Properties predicted by machine learning for materials that may not exist (not calculations)

| Formula | Symmetry | System | Method | Remark | Defect formation energy with EF halfway between the VBM and CBM [eV] |
|---|---|---|---|---|---|
| tetragonal MgCdTe2 | P-4m2 | F substituting for Te (FTe), in the growth environment that most promotes this defect | ML-r2SCAN+rVV10 with HSE06 band edges | further charges may be stable | 1.74 |